# Surrogate-model predictions for real and hypothetical materials (not first-principles results)

* Na$_{5}$Li$_{3}$Mn$_{3}$CrCl$_{17}$ (Pc): ML-r2SCAN+U+rVV10 effective mass of a hole (m*$_{h}$) 14.2 m0
* Ba$_{2}$YNbO$_{6}$ (P2$_{1}$/c): ML-DFT (r2SCAN) effective mass of a hole (m*$_{h}$) 4.0 m0
* AlGa3N4 (Cm): ML-HSE06 with spin-orbit coupling where it matters, averaged at 300 K, over all directions average effective mass of holes with the HSE06 hybrid functional 1.33 m0
* La$_{3}$In$_{2}$Bi$_{3}$S$_{12}$ (Pnma): ML-r2SCAN+rVV10 effective mass of a hole (m*$_{h}$) 1.80 m0
* UI2Br2 (No. 164): ML-r2SCAN+rVV10 effective mass of a hole (m*$_{h}$) 9.1 m0
* NaPtAsS2 (Fmm2): ML-DFT (r2SCAN) effective mass of a hole (m*$_{h}$) 0.89 m0
* Sr$_{4}$Mg$_{3}$TiCl$_{4}$O$_{10}$ (C2/m): ML-r2SCAN+rVV10 effective mass of a hole (m*$_{h}$) 2.53 m0
* Sb$_{5}$O$_{7}$Br (P$\bar{6}$2c): ML-r2SCAN+rVV10 effective mass of a hole (m*$_{h}$) 1.90 m0
* Ca$_{2}$ScUS$_{6}$ (P2$_{1}$/c): ML-r2SCAN+rVV10 effective mass of a hole (m*$_{h}$) 13.0 m0
* Ra$_{2}$PbMnO$_{6}$ (R$\bar{3}$): ML-DFT (r2SCAN) effective mass of a hole (m*$_{h}$) 1.36 m0
* Cs2BaTiZn3Te2S5 (P-1): ML-r2SCAN+rVV10 effective mass of a hole (m*$_{h}$) 1.19 m0
* VSbF10 (P-1): ML-r2SCAN+rVV10 effective mass of a hole (m*$_{h}$) 25.9 m0
* Na$_{3}$Lu$_{3}$Cu$_{4}$Ge$_{2}$Mo$_{6}$O$_{30}$ (R3): ML-DFT (r2SCAN) effective mass of a hole (m*$_{h}$) 12.6 m0
* CsInVBr$_{6}$ (P312): ML-r2SCAN+U+rVV10 effective mass of a hole (m*$_{h}$) 24.5 m0
* filled skutterudite ThFe$_{4}$P$_{12}$: ML-DFT (r2SCAN) effective mass of a hole (m*$_{h}$) 0.45 m0
* Na$_{3}$Ac$_{2}$(BO$_{3}$)$_{3}$ (Amm2): ML-DFT (r2SCAN) effective mass of a hole (m*$_{h}$) 3.4 m0
* Fr2CsYbF6 (P2): ML-DFT (r2SCAN) effective mass of a hole (m*$_{h}$) 28.1 m0
* Mg$_{2}$Co$_{8}$Sn$_{7}$F$_{55}$ (C222$_{1}$): ML-r2SCAN+U effective mass of a hole (m*$_{h}$) 26.4 m0
* Ge4H8CuO6 (P-1): ML-r2SCAN+rVV10 effective mass of a hole (m*$_{h}$) 7.1 m0
* Cs$_{4}$HfSe$_{4}$ (P$\bar{4}$3n): ML-r2SCAN+rVV10 effective mass of a hole (m*$_{h}$) 6.1 m0
* C$_{7}$H$_{3}$NO$_{4}$Zn (Pna2$_{1}$): ML-r2SCAN+rVV10 effective mass of a hole (m*$_{h}$) 9.1 m0
* Rb$_{2}$Ag$_{2}$MnI$_{6}$ (C2/m): ML-r2SCAN+rVV10 effective mass of a hole (m*$_{h}$) 1.35 m0
* C$_{21}$H$_{30}$AgF$_{6}$Sb (R3): ML-r2SCAN+rVV10 effective mass of a hole (m*$_{h}$) 9.1 m0
* RbO$_{2}$N$_{2}$I$_{3}$ (Pmmn): ML-r2SCAN+rVV10 effective mass of a hole (m*$_{h}$) 0.88 m0